Machine-learning estimates, not calculations

formula; space group; case; functional; remark; result
m-HfO2; -; potassium atom at an interstitial site next to interstitial lithium; ML-estimated HSE06; -; Fermi-level-dependent binding energy at mid-gap -0.08 eV
C; Fd-3m; vacancy-mediated As diffusion, diamond-cubic, on C's site, paired with a vacancy of C, charge -1; ML-estimated HSE06; -; long-range migration barrier 8.65 eV
diamond cubic Si; Fd-3m; nearest-neighbour pair of interstitial N and the Ag_Si substitutional defect; estimated HSE06; shallow levels aren't counted; ε(+1/0) − E_V 0.21 eV
h-BN; P63/mmc; 1NN complex of interstitial Cu with one Zr atom in place of a host B atom; surrogate HSE06; shallow levels aren't counted; location of ε(+3/+2) above the valence band edge 0.04 eV
bixbyite Sc2O3; -; complex of As occupying one O site and a single H interstitial at nearest-neighbour separation; ML-HSE06; -; binding energy (positive if they attract) (As_O(-1) + H_i(+1) → As_O–H_i(0)) 1.2 eV
wurtzite GaN; P63mc; one Co atom in an interstitial position adjacent to an empty N lattice site; ML-HSE06; shallow levels aren't counted; thermodynamic +1/0 level above the valence band 2.63 eV
zinc-blende ZnSe; -; first-neighbour pair formed by the Si-on-Se substitution and Ga substituting for Zn; ML-predicted HSE06; -; binding energy (positive if they attract) (Ga_Zn(+1) + Si_Se(0) → Ga_Zn–Si_Se(+1)) 0.44 eV
zinc-blende SiGe; -; C_i-H_i pair, an ordered alloy; ML-estimated HSE06; -; binding energy (positive if they attract) (between neutral defects) 1.99 eV
wurtzite AlN; P63mc; Na in place of one Al atom paired with an Y atom occupying an Al site; ML-predicted HSE06; -; binding energy (attraction positive) for Na_Al(-1) + Y_Al(0) → Na_Al–Y_Al(-1) 0.1 eV
Si2N2O; Cmc21; Na on the Si site beside Al on the Si site; ML-estimated HSE06; shallow levels aren't counted; -1/-2 thermodynamic level (from VBM) 2.01 eV
bixbyite In2O3; -; Be on In's site next to Mg on In's site; surrogate HSE06; shallow levels aren't counted; location of ε(+2/+1) above the valence band edge 0.27 eV
ZrSiO4; I41/amd; first-neighbour pair formed by a single Ge atom replacing Si and F on the O sublattice; ML-predicted HSE06; -; complex binding energy for total charge -1 1.56 eV
HfZrO4; Pc; O atom at an interstitial site beside substitutional Ga on the Hf sublattice, an ordered alloy; ML-estimated HSE06; -; binding energy (positive if they attract) (Fermi level at mid-gap) 0.14 eV
baddeleyite (ZrO2); -; As_Zr-In_Zr complex; ML-predicted HSE06; shallow levels aren't counted; -2/-4 level relative to the VBM 4.76 eV
4H-silicon carbide; -; carbon on the silicon site paired with vanadium at an interstitial site; surrogate HSE06 hybrid DFT; shallow levels aren't counted; (+/0) level relative to the valence band maximum 2.28 eV
cassiterite (SnO2); -; Be_i defect as a nearest neighbour of the Cu-on-Sn substitution; surrogate HSE06; shallow levels aren't counted; (+1/0) level measured from the valence band maximum 0.54 eV